Machine-learning estimates, not calculations

Fd-3m ScNi2(110) on Fm-3m CaF2(110) by ML-predicted r2SCAN+rVV10 (remark: this method failed a lab check: work of separation) -> separation work 1.5 J m-2
orthorhombic ScGe$_2$(021) deposited on tetragonal Sn(110) by ML-predicted r2SCAN+rVV10 -> separation work 1.4 J m-2